ML-r2SCAN+rVV10 gives Cd2B4Se7O (space group I-4) a widest phononic band gap of 201 cm^-1. ML-DFT (r2SCAN) gives Ir3Au5 (space group Pmmn, no. 59) a theoretical density of 19.5 g cm⁻³. ML-DFT (r2SCAN) gives Cu2AlSe3 (space group Cc, no. 9) a volume per atom of 21.3 Å3/atom. ML-DFT (r2SCAN) predicts that AgEuS2 (space group R-3m, no. 166) has a reflectance (λ = 650 nm) of 13.6 %. ML-DFT (r2SCAN) gives La2Pd5Ni12 (space group R-3m, no. 166) a cohesive energy per atom of 4.62 eV/atom. ML-r2SCAN+rVV10 shifted to the HSE06 gap gives HgMoTe2 (space group P-6m2, no. 187) a photon energy at which the direct absorption coefficient reaches 1 μm⁻¹ of 1.18 eV. ML-DFT (r2SCAN) gives Y3Co2Sn2Rh2F2 (space group P63mc, no. 186) a slope of ln(magnetic moment) vs. ln(volume) of 0.97. ML-r2SCAN+rVV10 with HSE06 band edges predicts that antisite gallium on the beryllium sublattice in BeGaSbSe (space group R3m, no. 160) (at the allowed chemical potentials that minimize its formation energy) (remark: further charges may be stable) has a defect formation energy ΔHD,q (q = 0, EF = EV) of 1.10 eV.